Estimates from a network trained on simulations (not calculations).

[ML-HSE06 + SOC] Zn0.5625Cd0.4375S0.75Te0.25/Zn0.8125Mg0.1875S0.125Se0.875 heterojunction, strained to AlP0.75Sb0.25 (001) (remark: this method failed a lab check): valence band offset of Zn0.5625Cd0.4375S0.75Te0.25 with respect to Zn0.8125Mg0.1875S0.125Se0.875 = 0.4 eV
[ML-DFT-r2SCAN] LaTiSbS6 (space group P-1, triclinic) (remark: without LO-TO splitting): maximum zone-center phonon frequency (no LO-TO splitting) = 388 1/cm